Properties predicted by machine learning for materials that may not exist:

- GeAsSe (space group C2/m), F atom occupying a Se lattice site: ML-DD-RSH-CAM (remark: further charges may be stable) transition level ε(+/0) measured from the VBM 0.58 eV